Estimates for ideal, clean interfaces

Task: estimate the ML-estimated r²SCAN+rVV10 result for Fm-3m NaI(100) deposited on Fm-3m KCl(100).
Answer: W_sep 0.35 J/m2

Task: estimate the ML-estimated r²SCAN+rVV10 result for P6/mmm HfB2(10-11) on P42/nmc HfO2(100) (remark: this method failed a lab check: work of separation).
Answer: W_sep 1.99 J/m2

Q: What does ML-estimated r²SCAN+rVV10 give for Fm-3m Pd(110) deposited on Pnma Nb2C(100)?
A: The W_sep is 4.38 J/m2.

Task: estimate the ML-estimated r²SCAN+rVV10 result for Pm-3m ScPt3(100) deposited on Pm-3m CsPbBr3(100) (remark: this method failed a lab check: work of separation).
Answer: W_sep 1.43 J/m2

Task: estimate the ML-estimated r²SCAN+rVV10 result for an Ir(001)/Ta-terminated ε-TaN-structured TaN(0001) stack (remark: this method has passed no lab check, and failed one on pairs that react).
Answer: W_sep 7.17 J/m2

Q: What does ML-estimated r²SCAN+rVV10 give for Pbcn W2C(010) deposited on I4/mcm Nb5Si3(110)?
A: The W_sep is 5.86 J/m2.

Q: What does ML-estimated r²SCAN+rVV10 give for R-3m RbDyS2(0001) deposited on Fm-3m MgO(100)?
A: The W_sep is 0.16 J/m2.

Task: estimate the ML-estimated r²SCAN+rVV10 result for Fm-3m Yb(100) on Fd-3m HfMo2(100).
Answer: W_sep 2.74 J/m2